Estimated by a model fitted to DFT

## VN(100) (Fm-3m) on a KNbO3(100) (Amm2) substrate
surrogate r²SCAN+rVV10 results
remark: this method failed a lab check: work of separation
work of separation: 0.5 J/m2

## YF3(010) (Pnma) on a RbHgF3(110) (Pm-3m) substrate
surrogate r²SCAN+rVV10 results
work of separation: 0.98 J/m2

## Cmcm Nb2B3(010) on P21/c La2SiO5(100)
surrogate r²SCAN+rVV10 results
remark: this method failed a lab check: work of separation
work of separation: 1.81 J/m2

## IrO2(110) (P42/mnm) on a MoO2(010) (P21/c) substrate
surrogate r²SCAN+rVV10 results
work of separation: 2.1 J/m2

## Y5Ge3(0001) (P63/mcm) on a Ta(111) (Im-3m) substrate
surrogate r²SCAN+rVV10 results
work of separation: 3.69 J/m2

## Tl(0001) on Y2Si2O7(111) (thortveitite structure)
surrogate r²SCAN+rVV10 results
remark: this method failed a lab check: a work of adhesion's change between two substrates
work of separation: 0.49 J/m2

## Pt2Ge(11-21) (P-62m) on a MoSe2(0001) (P63/mmc) substrate
surrogate r²SCAN+rVV10 results
remark: this method failed a lab check: work of separation
work of separation: 0.64 J/m2

## YB2(11-20) (P6/mmm) on a BaMg2Sb2(10-11) (P-3m1) substrate
surrogate r²SCAN+rVV10 results
remark: this method failed a lab check: work of separation
work of separation: 1.39 J/m2